Approximate values from a learned model for materials that may not exist (not simulated directly)

When Ga₂AlSbTe₆ (C2/m) is calculated with ML-r²SCAN and r²SCAN+rVV10, the high-frequency relative permittivity is 11. When MgNiGeO₄ (Pnma) is calculated with ML-hybrid DFT (HSE06), the high-frequency relative permittivity is 3.3. When LiMg4Sc(PO4)4 (P-1) is calculated with ML-DFT (r2SCAN), the clamped-ion permittivity ε∞ computed with the r2SCAN functional is 2.7. When Zr₂Ni₂InSb (Pm) is calculated with ML-DFT (r2SCAN), the clamped-ion permittivity ε∞ computed with the r2SCAN functional is 21. We ran ML-HSE06, on the structure from r²SCAN+U on NaCoTaO₄ (P3) and found that its high-frequency relative permittivity is 3.7. We ran ML-hybrid DFT (HSE06) on MgTa₂O₃(PO₄)₂ (C2/c) and found that its high-frequency relative permittivity is 3.3. When NaDyS₂ (R3̄m) is calculated with ML-DFT (r2SCAN), the clamped-ion permittivity ε∞ computed with the r2SCAN functional is 4.8. When Ga₂Ac₄O₆Te₃ (Fmmm) is calculated with ML-DFT (r2SCAN), the clamped-ion permittivity ε∞ computed with the r2SCAN functional is 6.2. We ran ML-DFT (r2SCAN) on CsScW₂O₈ (P3̄m1) and found that its clamped-ion permittivity ε∞ computed with the r2SCAN functional is 2.9. We ran ML-PBEsol+U, on the structure from r²SCAN on MgMnSe2 (R3m) and found that its high-frequency relative permittivity is 5.2. We ran ML-DFT (r2SCAN) on K₃SmSb₂ (Ia3̄) and found that its high-frequency relative permittivity is 5.4. We ran ML-r²SCAN and HSE06 on Ca2CuO2(GeO3) (I4/m) and found that its high-frequency relative permittivity is 3.6. We ran ML-DFT (r2SCAN) on potassium metaborate (P1̄) and found that its high-frequency relative permittivity is 2.3. When SrPbTi₂S₆ (P2₁/m) is calculated with ML-DFT (r2SCAN), the high-frequency relative permittivity is 12. When LaWYO₆ (P2₁) is calculated with ML-hybrid DFT (HSE06), the high-frequency relative permittivity is 4.1. When GaO(OLi) (Pmn21) is calculated with ML-DFT (r2SCAN), the high-frequency relative permittivity is 3.3.